In1 Ru5 Sc2 Si2 in P4/mbm, #127
functional: ML-r²SCAN
interband imaginary permittivity ε″ at 3 eV: 16.7

Ga1 Hf1 Ni1 in P-62m, #189
functional: ML-r²SCAN
interband imaginary permittivity ε″ at 3 eV: 19.2

N6Ga5Sb in Immm
functional: ML-r²SCAN
interband imaginary permittivity ε″ at 3 eV: 4.14

Cr1 Fe1 Mn4 in F-43m, #216
functional: ML-r²SCAN
interband imaginary permittivity ε″ at 3 eV: 20.1

Ga1 In1 Mg4 N2 Ni1 Rh1 in P4/mmm, #123
functional: ML-r²SCAN
interband imaginary permittivity ε″ at 3 eV: 9.8

Ba4Pa3PbO12 in Im-3m
functional: ML-r²SCAN
interband imaginary permittivity ε″ at 3 eV: 0.395

Mg4NbPd in P4/mmm
functional: ML-r²SCAN
interband imaginary permittivity ε″ at 3 eV: 12.8

La2NiMn3Ga4 in P-4m2
functional: ML-r²SCAN
interband imaginary permittivity ε″ at 3 eV: 10.6

Ga1 Y8 Zn2 in Immm, #71
functional: ML-r²SCAN
interband imaginary permittivity ε″ at 3 eV: 10.8

Ba2Sc6AsP in R-3m
functional: ML-r²SCAN
interband imaginary permittivity ε″ at 3 eV: 8.5

La6 P2 Si1 Te3 in C2/m, #12
functional: ML-r2SCAN+rVV10
interband imaginary permittivity ε″ at 3 eV: 7.45

Mg1 Nb1 Pt1 in Pmmm, #47
functional: ML-r²SCAN
interband imaginary permittivity ε″ at 3 eV: 13.4

Al1 Bi1 Pd1 Rh1 in F-43m, #216
functional: ML-r²SCAN
interband imaginary permittivity ε″ at 3 eV: 12.8

NbV3Fe4Cu4 in Cmcm
functional: ML-r²SCAN
interband imaginary permittivity ε″ at 3 eV: 19.9

Ca5 Ga7 Pt12 in R-3m, #166
functional: ML-r²SCAN
interband imaginary permittivity ε″ at 3 eV: 9.0

Ir1 Nb6 Ti1 in C2/c, #15
functional: ML-r²SCAN
interband imaginary permittivity ε″ at 3 eV: 18.0

As1 Th3 in P6/mmm, #191
functional: ML-r²SCAN
interband imaginary permittivity ε″ at 3 eV: 10.8

C1 Se3 Ta3 in R-3, #148
functional: ML-r²SCAN
interband imaginary permittivity ε″ at 3 eV: 11.0

Ag1 Ge1 Tm1 in P-62m, #189
functional: ML-r²SCAN
interband imaginary permittivity ε″ at 3 eV: 18.2

La3Ni7Ge4 in C2/m
functional: ML-r²SCAN
interband imaginary permittivity ε″ at 3 eV: 12.1

Ga1 Ni1 Pd1 in P4/nmm, #129
functional: ML-r²SCAN
interband imaginary permittivity ε″ at 3 eV: 11.5

Mn1 Ti1 in Pm-3m, #221
functional: ML-r²SCAN
interband imaginary permittivity ε″ at 3 eV: 21.9

Nb1 Pt6 Ti5 in P-3m1, #164
functional: ML-r²SCAN
interband imaginary permittivity ε″ at 3 eV: 13.1

Zr4SiNP2 in P-6m2
functional: ML-r²SCAN
interband imaginary permittivity ε″ at 3 eV: 14.1

Cd2 Y1 in P6/mmm, #191
functional: ML-r²SCAN
interband imaginary permittivity ε″ at 3 eV: 10.1

K5 Sb1 Sr1 in P4/mmm, #123
functional: ML-r²SCAN
interband imaginary permittivity ε″ at 3 eV: 2.24

Ta4 Zn3 in R-3, #148
functional: ML-r²SCAN
interband imaginary permittivity ε″ at 3 eV: 16.6

eta-Hf4Ni2O
functional: ML-r²SCAN
interband imaginary permittivity ε″ at 3 eV: 15.5

Cu2 Y1 Zn2 in P4/mbm, #127
functional: ML-r²SCAN
interband imaginary permittivity ε″ at 3 eV: 9.4

Pt9 Sn1 W2 in P4/mmm, #123
functional: ML-r²SCAN
interband imaginary permittivity ε″ at 3 eV: 24.5

Mg1 Mn2 Pt2 in P4/mbm, #127
functional: ML-r²SCAN
interband imaginary permittivity ε″ at 3 eV: 13.8

La2MgZn4Si3 in P-4m2
functional: ML-r²SCAN
interband imaginary permittivity ε″ at 3 eV: 19.4